Estimated by a model fitted to DFT

| crystal | space group | system | functional | result |
|---|---|---|---|---|
| fluorite CaF2 | - | substitutional P on the F site next to Na at a site normally held by Ca | estimated HSE06 | complex binding energy for total charge -3 -0.7 eV |
| 2H-MoS2 | - | substitutional Al on the Mo site as a nearest neighbour of interstitial O | surrogate HSE06 | association energy for Al_Mo(-1) + O_i(0) + h⁺ → Al_Mo–O_i(0) 0.49 eV |
| monoclinic HfO2 | P21/c | single Nb atom replacing Hf and the Ta-on-Hf substitution side by side | ML-estimated HSE06 | pair binding energy (Nb_Hf(-1) + Ta_Hf(-1) → Nb_Hf–Ta_Hf(-2)) -0.07 eV |
| bixbyite In2O3 | - | interstitial Cl as a nearest neighbour of Si on the O sublattice | ML-predicted HSE06 | energy lowering upon pairing, Si_O(+4) + Cl_i(+1) → Si_O–Cl_i(+5) -0.62 eV |
| zinc-blende SiC | - | vacancy on the Si sublattice and a single P atom replacing C on neighbouring sites | estimated HSE06 | stabilization energy of the pair in P_C(+1) + v_Si(0) → P_C–v_Si(+1) 1.57 eV |
| α-Al2O3 | - | complex of Ga replacing an O atom and Sr replacing an Al atom | ML-HSE06 | neutral binding energy 4.11 eV |
| zinc-blende ZnSe | - | complex of Ti on the Zn sublattice and the Cl_Se substitutional defect at nearest-neighbour separation | ML-predicted HSE06 | association energy for Cl_Se(+1) + Ti_Zn(0) → Cl_Se–Ti_Zn(+1) 0.38 eV |
| alpha-quartz GeO2 | - | Be on Ge's site next to Cl on O's site | ML-estimated HSE06 | reaction energy gain for Be_Ge(+1) + Cl_O(+1) → Be_Ge–Cl_O(+2) 1.06 eV |
| β-Ga2O3 | - | complex of N substituting for O and an O interstitial | ML-estimated HSE06 | neutral binding energy 0.65 eV |
| bulk 2H-WS2 | - | single Fe atom replacing W adjacent to a vacancy on the S sublattice | ML-HSE06 | neutral binding energy 0.31 eV |
| wurtzite ZnO | - | nearest-neighbor pair of yttrium on the zinc site and a molybdenum atom occupying a zinc site | ML-predicted HSE06 | charge-conserving binding energy for Mo_Zn(+1) + Y_Zn(+1) + e⁻ → Mo_Zn–Y_Zn(+1) -0.08 eV |
| zinc-blende GaAs | - | Nb_Ga substitutional defect and Zr on the Ga sublattice side by side | ML-estimated HSE06 | energy lowering upon pairing, Nb_Ga(+2) + Zr_Ga(+1) → Nb_Ga–Zr_Ga(+3) -0.51 eV |
| silicon | - | Pd on Si's site next to Pt on Si's site | ML-HSE06 | stabilization energy of the pair in Pd_Si(0) + Pt_Si(-1) → Pd_Si–Pt_Si(-1) 1.23 eV |
| bromellite (BeO) | - | Ga at a Be site next to a Co_i interstitial | ML-predicted HSE06 | stabilization energy of the pair in Ga_Be(-3) + Co_i(-1) → Ga_Be–Co_i(-4) 0.86 eV |
| Ge | - | complex formed by a vanadium interstitial defect and a fluorine substitutional | ML-predicted DFT-HSE06 | E_bind for Fermi level at the valence band maximum (positive = bound) 0.79 eV |
| wurtzite AlN | P63mc | S_N-Y_Al pair | estimated HSE06 | stabilization energy of the pair in S_N(0) + Y_Al(0) + e⁻ → S_N–Y_Al(-1) 0.17 eV |